# Surrogate-model predictions

When a-Ga15Ge10As13Se62 is calculated with ML-r2SCAN+D3 (remark: a learned potential made the glass), the estimated gap without tail states is 1.68 eV.
We ran ML-DFT-HSE06 on amorphous 51.4Al2O3·32.1La2O3·16.5SiO2 (remark: a learned potential made the glass) and found that its estimated gap with tail states is 5.33 eV.
We ran ML-DFT-r2SCAN on a-Ta0.54Si0.26Mg0.2O1.19N0.586 (remark: a learned potential made the glass) and found that its estimated gap with tail states is 2.59 eV.
We ran ML-DFT-HSE06 on a-La0.48Si0.31Al0.21O0.88N0.517 (remark: a learned potential made the glass) and found that its estimated gap with tail states is 3.84 eV.
When amorphous 59.7SiO2·29.8MgO·10.5La2O3 is calculated with ML-DFT-HSE06 (remark: a learned potential made the glass), the estimated gap with tail states is 5.66 eV.
When amorphous Si70Y30 oxide is calculated with ML-DFT-r2SCAN (remark: a learned potential made the glass), the estimated gap with tail states is 4.73 eV.
When amorphous Si85La15 oxide is calculated with ML-DFT-HSE06 (remark: a learned potential made the glass), the estimated gap with tail states is 5.90 eV.
We ran ML-DFT-r2SCAN on a-Si0.65Sc0.35O1.589N0.157 (remark: a learned potential made the glass) and found that its estimated gap with tail states is 3.65 eV.
We ran ML-DFT-HSE06 on a-Ge14Te63Se23 (remark: a learned potential made the glass) and found that its estimated gap without tail states is 1.43 eV.
When amorphous Ge68La32 oxynitride with 40% N is calculated with ML-DFT-r2SCAN (remark: a learned potential made the glass), the estimated gap with tail states is 2.84 eV.
When a-La0.61Si0.39O1.233N0.308 is calculated with ML-DFT-r2SCAN (remark: a learned potential made the glass), the estimated gap with tail states is 3.32 eV.
We ran ML-DFT-r2SCAN on amorphous Si69Ta31 oxide (remark: a learned potential made the glass) and found that its estimated gap with tail states is 4.17 eV.
We ran ML-r2SCAN+D3 on a-Ga14Ge29As12Se20S25 (remark: a learned potential made the glass) and found that its estimated gap without tail states is 1.60 eV.
When a-Ga34Sb22Te44 is calculated with ML-r2SCAN+D3 (remark: a learned potential made the glass), the estimated gap without tail states is 1.22 eV.
When amorphous 29Al2O3·40SiO2·31SrO is calculated with ML-DFT-HSE06 (remark: a learned potential made the glass), the estimated gap with tail states is 5.32 eV.
When amorphous La39Si35Y21Ti5 oxynitride with 31% N is calculated with ML-DFT-HSE06 (remark: a learned potential made the glass), the estimated gap with tail states is 3.83 eV.